ML-r²SCAN+rVV10 gives a (211) slab of Cd1 Cu2 Si1 Te4 (I-42m) (from the bulk band edges) a CBM depth below vacuum of 4.22 eV. ML-HSE06 gives a (001) slab of ScNbO₄ (scandium niobate) (C2/m) (from the bulk band edges) a CBM depth below vacuum of 3.12 eV. ML-r²SCAN+rVV10 predicts that the (010) surface of CdZnS2 (Pmn21) (from the bulk band edges) has a CBM depth below vacuum of 4.29 eV. ML-r²SCAN+rVV10 predicts that the (100) surface of Cd2AlAsS2 (Pmn21) (from the bulk band edges) has a CBM depth below vacuum of 4.26 eV. ML-r2SCAN predicts that a (20-1) slab of Ca2 Mg1 O6 Te1 (C2/m) (from the bulk band edges) has a CBM depth below vacuum of 1.58 eV. ML-r2SCAN predicts that a (001) slab of Sr₂TiO₄ (strontium orthotitanate) (I4/mmm) (from the bulk band edges) has a CBM depth below vacuum of 1.65 eV. ML-r2SCAN gives a (130) slab of S4 Sc2 Sr1 (Cmcm) (from the bulk band edges) a CBM depth below vacuum of 3.76 eV. ML-HSE06 gives a (001) slab of F1 Ga1 O4 Se1 (C2/c) (from the bulk band edges) a CBM depth below vacuum of 6.00 eV. ML-HSE06 predicts that the (11-20) surface of MgZnTeS (R3m) (from the bulk band edges) has a CBM depth below vacuum of 3.13 eV. ML-r2SCAN predicts that a (001) slab of Ca1 Si1 Sr1 (Pnma) (from the bulk band edges) has a CBM depth below vacuum of 1.84 eV. ML-HSE06 gives a (110) slab of O6 Sc1 Sr3 Ti1 (C2/c) (from the bulk band edges) a CBM depth below vacuum of 0.87 eV. ML-HSE06 gives the (01-12) surface of NiSnF6 (R-3) (from the bulk band edges) a CBM depth below vacuum of 5.00 eV. ML-HSE06 predicts that a (10-14) slab of Ag1 Co1 Se2 (R-3m) (from the bulk band edges) has a CBM depth below vacuum of 4.64 eV. ML-HSE06 predicts that a (011) slab of C2 O12 S2 Sn4 (P2₁/c) (from the bulk band edges) has a CBM depth below vacuum of 2.62 eV. ML-HSE06 gives a (001) slab of Se12 Si4 U1 (I4₁/a) (from the bulk band edges) a CBM depth below vacuum of 4.50 eV. ML-HSE06 gives a (011) slab of Co1 Ge1 K2 O4 (Pc) (from the bulk band edges) a CBM depth below vacuum of 0.81 eV.